ML-r²SCAN gives LiYOS (P4/nmm) a hole effective mass mh* of 1.0 mₑ.